{"compound": "GeSi8C9", "space_group": "No. 185", "method": "ML-r²SCAN", "remark": "without LO-TO splitting", "ω_max(Γ) [cm^-1]": 941}
{"compound": "a-SiO2/a-HfO2 (oxide layer: 50% Sc + 50% Li)", "method": "ML-r²SCAN", "remark": "a learned potential made the glass; this method failed a lab check; the HfO2 is largely crystalline", "gate threshold voltage shift [V]": -0.58}
{"compound": "Sr11Ca2Zn9Cu2Pt", "space_group": "No. 99", "method": "ML-r²SCAN", "ħω_p [eV]": 3.7}
{"compound": "barium magnesium gallium phosphide (Ba2MgGa2P4)", "space_group": "No. 12", "system": "C_P, at the chemical potential limit most favorable to the defect", "method": "ML-r2SCAN with HSE06 band edges", "remark": "further charges may be stable", "defect formation energy at mid-gap [eV]": 2.3}